# Neural-network predictions (not calculations)

When amorphous Si48Sr29U23 oxynitride with 11% N is calculated with ML-DFT-HSE06 (remark: a learned potential made the glass), the estimated E_g (with band tails) is 3.85 eV.

We ran ML-DFT-HSE06 on amorphous TiGeYOxNy (Ti:Ge:Y = 41:36:23, O:N = 60:40) (remark: a learned potential made the glass) and found that its estimated E_g (with band tails) is 3.22 eV.

When amorphous Sr0.63Si0.31Sc0.06O1.34 is calculated with ML-DFT-r2SCAN (remark: a learned potential made the glass), the estimated E_g (with band tails) is 3.85 eV.

We ran ML-DFT-HSE06 on amorphous S82La10Sc8 oxynitride with 9% N (remark: a learned potential made the glass) and found that its estimated E_g (with band tails) is 4.85 eV.

When amorphous AlSiTiOxNy (Al:Si:Ti = 48:43:9, O:N = 90:10) is calculated with ML-DFT-HSE06 (remark: a learned potential made the glass), the estimated E_g (with band tails) is 3.79 eV.

We ran ML-DFT-r2SCAN on amorphous Al0.56Ga0.44O1.5 (remark: a learned potential made the glass) and found that its estimated E_g (with band tails) is 3.57 eV.

When amorphous Si19As12Te69 is calculated with ML-DFT-HSE06 (remark: a learned potential made the glass), the estimated band gap (tail states excluded) is 1.52 eV.

When amorphous Si0.74Y0.18Al0.08O1.87 is calculated with ML-DFT-HSE06 (remark: a learned potential made the glass), the estimated E_g (with band tails) is 5.93 eV.

We ran ML-DFT-HSE06 on amorphous SiScTiTaOxNy (Si:Sc:Ti:Ta = 70:17:9:4, O:N = 63:37) (remark: a learned potential made the glass) and found that its estimated E_g (with band tails) is 3.38 eV.

When amorphous Al52Se45Ta3 oxynitride with 23% N is calculated with ML-DFT-HSE06 (remark: a learned potential made the glass), the estimated E_g (with band tails) is 3.66 eV.

We ran ML-DFT-r2SCAN on amorphous Si57Y43 oxide (remark: a learned potential made the glass) and found that its estimated E_g (with band tails) is 4.68 eV.

When amorphous Sb9Ga14S77 is calculated with ML-DFT-HSE06 (remark: a learned potential made the glass), the estimated band gap (tail states excluded) is 2.01 eV.

We ran ML-DFT-HSE06 on amorphous Sc0.54Al0.25Si0.16Ta0.05O1.63 (remark: a learned potential made the glass) and found that its estimated E_g (with band tails) is 5.32 eV.

We ran ML-DFT-HSE06 on amorphous Ge0.1Si0.09Te0.21Se0.6 (remark: a learned potential made the glass) and found that its estimated band gap (tail states excluded) is 1.99 eV.

We ran ML-DFT-HSE06 on amorphous Si71Mg29 oxynitride with 32% N (remark: a learned potential made the glass) and found that its estimated E_g (with band tails) is 4.39 eV.

We ran ML-DFT-HSE06 on amorphous Al0.52Sc0.28Si0.2O1.6 (remark: a learned potential made the glass) and found that its estimated E_g (with band tails) is 5.48 eV.

When amorphous GeMgOxNy (Ge:Mg = 82:18, O:N = 82:18) is calculated with ML-DFT-HSE06 (remark: a learned potential made the glass), the estimated E_g (with band tails) is 3.70 eV.

We ran ML-r2SCAN+D3 on amorphous Si0.18As0.15Se0.67 (remark: a learned potential made the glass) and found that its estimated band gap (tail states excluded) is 2.03 eV.

When amorphous Al0.6Sc0.24Si0.16O1.58 is calculated with ML-DFT-r2SCAN (remark: a learned potential made the glass), the estimated E_g (with band tails) is 4.26 eV.

When amorphous Ge0.27As0.17Se0.56 is calculated with ML-r2SCAN+D3 (remark: a learned potential made the glass), the estimated band gap (tail states excluded) is 1.59 eV.

When amorphous Si0.42Sr0.35Mg0.19Y0.04O1.44 is calculated with ML-DFT-r2SCAN (remark: a learned potential made the glass), the estimated E_g (with band tails) is 4.25 eV.

When amorphous As56S44 is calculated with ML-r2SCAN+D3 (remark: a learned potential made the glass), the estimated band gap (tail states excluded) is 1.80 eV.

When amorphous AlSiOxNy (Al:Si = 64:36, O:N = 79:21) is calculated with ML-DFT-r2SCAN (remark: a learned potential made the glass), the estimated E_g (with band tails) is 3.52 eV.

When amorphous Si58Al27La15 oxynitride with 36% N is calculated with ML-DFT-HSE06 (remark: a learned potential made the glass), the estimated E_g (with band tails) is 4.33 eV.